| formula | symmetry | theory | predicted onset energy in excess of the band gap E_g [eV] |
|---|---|---|---|
| Ag2NpBr8 | C2/m | ML-r2SCAN+rVV10 shifted to the HSE06 gap | 0.140 |
| LaFe2S3 | P21/m | ML-r2SCAN shifted to the HSE06 gap | 0.071 |